Properties predicted by machine learning for materials that may not exist (not simulated directly).

## ScPd<sub>4</sub>Ga<sub>2</sub>Al (space group R-3m)
ML-r2SCAN results
colour parameter L*: 73.3

## ZrNbCN (space group P-3)
ML-r2SCAN results
colour parameter L*: 76.9

## Cu7ZnSi2 (space group I4/mmm)
ML-r2SCAN results
colour parameter L*: 87.7

## Zn<sub>2</sub>In<sub>2</sub>Co<sub>3</sub>Ag<sub>3</sub> (space group Pmm2)
ML-r2SCAN results
colour parameter L*: 80.9

## La2Zn4GaGe3 (space group P-4m2)
ML-r2SCAN results
colour parameter L*: 80.1

## Y2Ti12N13 (space group Pmmn)
ML-r2SCAN results
colour parameter L*: 79.9

## ScFeCuAl (space group F-43m)
ML-r2SCAN results
colour parameter L*: 74.7

## HfSe (space group P-6m2)
ML-r2SCAN results
colour parameter L*: 73.8

## BaLa3Zn2 (space group P4mm)
ML-r2SCAN results
colour parameter L*: 82.8

## NiRuGe<sub>2</sub> (space group Pmc2<sub>1</sub>)
ML-r2SCAN results
colour parameter L*: 75.9

## Y<sub>26</sub>Mg<sub>14</sub>Al<sub>4</sub>NiGe (space group P4/mmm)
ML-r2SCAN results
colour parameter L*: 78.4

## La3Ag2Zn3 (space group Cmcm)
ML-r2SCAN results
colour parameter L*: 83.2

## Y2MgZrO (space group P4/mmm)
ML-r2SCAN results
colour parameter L*: 77.2

## Y6Zn5Cr9Ge4 (space group P6/mmm)
ML-r2SCAN results
colour parameter L*: 75.6

## BaCo<sub>2</sub>Zn<sub>9</sub> (space group P6/mmm)
ML-r2SCAN results
colour parameter L*: 80.4

## AsSnSe (space group C2/m)
ML-r2SCAN+rVV10 results
colour parameter L*: 70.1

## PtAl<sub>3</sub>Ga<sub>3</sub>Si<sub>2</sub> (space group P-62m)
ML-r2SCAN results
colour parameter L*: 86.7

## CrCo2GaC (space group P4/mmm)
ML-r2SCAN results
colour parameter L*: 74.9

## ScNi2 (space group Cmcm)
ML-r2SCAN results
colour parameter L*: 81.0

## Pd9Al2Bi (space group P4/mmm)
ML-r2SCAN results
colour parameter L*: 84.4

## Pd<sub>3</sub>Si (space group Pmmn)
ML-r2SCAN results
colour parameter L*: 79.9

## Ba<sub>2</sub>LaIn<sub>2</sub> (space group Immm)
ML-r2SCAN results
colour parameter L*: 77.0

## VNi<sub>2</sub>Rh<sub>6</sub> (space group C2/m)
ML-r2SCAN results
colour parameter L*: 90.0

## CaAg<sub>2</sub>Ga (space group Pnma)
ML-r2SCAN results
colour parameter L*: 83.9

## Cs<sub>4</sub>Ag<sub>3</sub>Br<sub>10</sub> (space group I4/mmm)
ML-r2SCAN+rVV10 results
colour parameter L*: 33.4

## Ba2SrY2Mg4Ru3 (space group R3)
ML-r2SCAN results
colour parameter L*: 77.7

## Ba<sub>3</sub>InO (space group Pm-3m)
ML-r2SCAN results
colour parameter L*: 67.6

## Sn<sub>6</sub>ZnAs<sub>2</sub>Te<sub>3</sub> (space group C2/m)
ML-r2SCAN results
colour parameter L*: 88.3

## IrPd<sub>4</sub>Mn<sub>5</sub> (space group P4/mmm)
ML-r2SCAN results
colour parameter L*: 80.7

## Cu<sub>2</sub>ScS<sub>3</sub> (space group Cc)
ML-r2SCAN results
colour parameter L*: 55.7

## Li3Mg4In (space group R-3m)
ML-r2SCAN results
colour parameter L*: 90.0

## La<sub>2</sub>Pt<sub>3</sub>UGe<sub>4</sub> (space group P-4m2)
ML-r2SCAN results
colour parameter L*: 75.3